Machine-learning estimates, not calculations

* cubic YbIn (100)/tetragonal La2O2Te (102) interface: ML-estimated r2SCAN+rVV10 (remark: this method failed a lab check: work of separation) work of separation 1.04 J/m²
* trigonal NiTe2 (0001)/orthorhombic ZrSi2 (001) interface: ML-estimated r2SCAN+rVV10 work of separation 1.08 J/m²
* hexagonal Nb3S4 (10-10)/monoclinic BiVO4 (11-1) interface: ML-estimated r2SCAN+rVV10 (remark: this method failed a lab check: work of separation) work of separation 1.35 J/m²
* P63/mmc Hf(10-11) on Im-3m Li(111): ML-estimated r2SCAN+rVV10 work of separation 1.8 J/m²
* tetragonal Nb5Se4 (100)/hexagonal SrPd5 (10-10) interface: ML-estimated r2SCAN+rVV10 work of separation 1.58 J/m²
* cubic Al (100)/cubic Ir2P (111) interface: ML-estimated r2SCAN+rVV10 work of separation 3.83 J/m²
* P-3m1 Ag2F(01-11) on P-62m NaO(10-10): ML-estimated r2SCAN+rVV10 (remark: this method failed a lab check: work of separation) work of separation 1.44 J/m²
* cubic ZrW2 (110)/monoclinic SrGa4O7 (001) interface: ML-estimated r2SCAN+rVV10 (remark: this method failed a lab check: work of separation) work of separation 2.71 J/m²
* tetragonal CuGaS2 (101)/cubic HgF2 (110) interface: ML-estimated r2SCAN+rVV10 work of separation 1.19 J/m²
* orthorhombic RuB2 (110)/cubic ZrRh3 (110) interface: ML-estimated r2SCAN+rVV10 work of separation 4.79 J/m²
* anti-CdI2-type Nb2C (01−11)/Ir (111) interface: ML-estimated r2SCAN+rVV10 (remark: this method has passed no lab check, and failed one on pairs that react) work of separation 4.9 J/m²
* cubic CoSi2 (111)/trigonal Sc2C (0001) interface: ML-estimated r2SCAN+rVV10 work of separation 3.36 J/m²